- AtKMgNiO6 [P312], 300 K: ML-r2SCAN+U phonon thermal conductivity of the isotopically pure crystal 4.8 W/(m K)
- non-crystalline Sr0.5Si0.34Y0.16O1.033N0.258: ML-r2SCAN (remark: a learned potential made the glass) energy of formation -2.83 eV atom⁻¹